Values estimated by a neural network for known or invented materials (not simulated directly)

Compound, Symmetry, Functional, Remark, Result
Ca2SrTe3, Immm, ML-r2SCAN+rVV10 and r2SCAN, -, total infrared intensity 1334 km/mol
Cs3WCl7, P4/mbm, ML-r2SCAN+U+rVV10 shifted to the HSE06 gap, -, refractive index at 589 nm (across c) 1.88
RuAu2Be3, P-3m1, ML-r²SCAN, -, size of the spin polarisation at Fermi level 2.3 %
Zr3Pt3Ge4, I-43d, ML-r²SCAN, -, hole density of states mass 8.5 m_e
C18H16O5S, P-1, ML-r2SCAN+rVV10, -, cohesive energy 5.07 eV/atom
SrAuInGe2, I4mm, ML-r²SCAN, -, permittivity at 633 nm (ε2) 13.9
Hf6Co5Ni, Immm, ML-r²SCAN, -, Young's modulus 199 GPa
Na2Re6Ag3N13, Pm, ML-r²SCAN, -, Young's modulus 157 GPa
NbAs(001) (I4_1md) contact to SrSnO3(010) (Pnma), -, ML-r2SCAN+rVV10 with HSE06 band edges, this method failed a lab check, hole barrier 3.52 eV
Pr2Po3H6S3O12, R3m, ML-r²SCAN, 4f levels left out, predicted least direct gap 2.75 eV
Sr3Ti2VO8, P-3m1, ML-r2SCAN+U, -, Young's modulus 128 GPa
MgBe2Tl2Sb2F16, P3m1, ML-r2SCAN+rVV10, -, hole mass (in the ab plane) 7.9 m_e
ZrAg3GeRhF14, P2/c, ML-r²SCAN, -, minimum lattice thermal conductivity 0.613 W/(m K)
La2NbVO6, P-1, ML-r²SCAN, -, mean field temperature 272 K
MgSiAsP, I2_12_12_1, ML-r2SCAN shifted to the HSE06 gap, -, predicted onset above band gap 0.916 eV
Y2ZnGe2, P-3m1, ML-r²SCAN, -, cohesive energy 4.29 eV/atom